Surrogate-model predictions

- monoclinic HfO2, nearest-neighbour pair of the Zr_Hf substitutional defect and the Na-on-Hf substitution: ML-predicted HSE06 (remark: shallow levels aren't counted) ε(0/-1) referenced to the valence band edge 0.85 eV
- monoclinic ZrO2, interstitial N atom as a nearest neighbour of Cl on the O sublattice: ML-HSE06 (remark: shallow levels aren't counted) E(+4/+3) − E_VBM 1.12 eV